Estimated by a model fitted to DFT

estimated r²SCAN+rVV10 predicts that a film of LaZn$_{5}$(0001) on La$_{4}$Ti$_{3}$O$_{12}$(01$\bar{1}$2) (remark: this method failed a lab check: work of separation) has a work per unit area to separate the interface into two free surfaces of 1.46 J/m².
estimated r²SCAN+rVV10 predicts that a film of Ta$_{2}$N(0001) on TmIn$_{3}$(110) has a work per unit area to separate the interface into two free surfaces of 3.15 J/m².
estimated r²SCAN+rVV10 predicts that a film of hexagonal GaN(11$\bar{2}$0) on Cu$_{2}$ZnSnS$_{4}$(001) has a work per unit area to separate the interface into two free surfaces of 1.34 J/m².
estimated r²SCAN+rVV10 predicts that a film of Li$_{2}$ZrF$_{6}$(10$\bar{1}$0) on BeS(110) has a work per unit area to separate the interface into two free surfaces of 0.28 J/m².
estimated r²SCAN+rVV10 gives a film of KYS$_{2}$(10$\bar{1}$4) on Ba$_{3}$TiS$_{5}$(001) a work per unit area to separate the interface into two free surfaces of 0.72 J/m².
estimated r²SCAN+rVV10 predicts that Cmce Ga(100) on R-3m Sb(01-15) has a work per unit area to separate the interface into two free surfaces of 0.7 J/m².
estimated r²SCAN+rVV10 gives a film of NiSi$_{2}$(110) on BP(110) (remark: this method failed a lab check: work of separation) a work per unit area to separate the interface into two free surfaces of 2.39 J/m².
estimated r²SCAN+rVV10 predicts that a film of Lu(10$\bar{1}$0) on NaF(100) (remark: this method failed a lab check: work of separation) has a work per unit area to separate the interface into two free surfaces of 0.78 J/m².
estimated r²SCAN+rVV10 gives a film of FeNi(101) on Zr(10$\bar{1}$0) a work per unit area to separate the interface into two free surfaces of 3.83 J/m².
estimated r²SCAN+rVV10 predicts that P63/mmc La(0001) on P63/mmc WS2(0001) (remark: this method failed a lab check: work of separation) has a work per unit area to separate the interface into two free surfaces of 1.23 J/m².
estimated r²SCAN+rVV10 gives a film of K(100) on LuMg(100) a work per unit area to separate the interface into two free surfaces of 0.62 J/m².
estimated r²SCAN+rVV10 gives a film of ThS$_{2}$(011) on GaF$_{3}$(10$\bar{1}$4) a work per unit area to separate the interface into two free surfaces of 1.61 J/m².